Calculated results with some random noise added

crystal & space group & system & functional & remark & result \\
\hline
InP & F-43m & substitutional N on the P sublattice diffusing with a P vacancy, q = +1, zinc-blende & approximate r2SCAN & - & migration enthalpy (in all three dimensions) 2.76 eV \\
MgO & Fm-3m & La migration by the interstitial mechanism, rock-salt, charge +3 & approximate r2SCAN & In r2SCAN a form with the displaced host atom further from the guest, or the host further rearranged, lies up to 0.9 eV below the lowest compact form; The r2SCAN search in 128 sites also met a path whose top is at only about 2.7 eV & long-range migration barrier (in all three dimensions) 5 eV \\
rutile GeO2 & - & S(O) diffusing via V(O) carrying total charge 0 & approximate r2SCAN & - & migration barrier (in all three dimensions) 3.3 eV \\
CdTe & F-43m & migration of interstitial bromine, zinc-blende, charge +1 & approximate HSE06 & - & hopping barrier for long-range diffusion (in all three dimensions) 0.52 eV \\